formula, space group, case, theory, remark, result
AlCa8Si10TaZn4, P4/nmm, -, ML-r2SCAN, -, shear modulus 42.6 GPa
I-4 ZnAl2Se4 (100) on P6_3/m Ca5P3O12F (0001), -, -, ML-r2SCAN+rVV10 with HSE06 band edges, -, valence offset (film less substrate) -0.04 eV
In2O5Sr2, C2/m, Pr substitutional on Sr (Pr_{Sr}), ML-HSE06, further charges may be stable; 4f levels left out, transition level above valence band (+1/0) 3.04 eV
F-43m ZnS (110) covered by Pm-3m YPd3 (100), -, -, ML-r2SCAN+rVV10, this method failed a lab check, work of separation 1.70 J/m²
As7Ge4InRb2, Pmn2_1, -, ML-r2SCAN+rVV10, -, shear modulus 17.5 GPa
B3NiRh2V, Cmcm, -, ML-LDA, -, shear modulus 136 GPa
amorphous Mo0.68Ni0.32, -, -, ML-r2SCAN, a learned potential made the glass, formation energy 0.22 eV/atom
(301) MgO4Te surface, P2_1/c, -, ML-r2SCAN+rVV10, -, surface energy 1.46 J/m²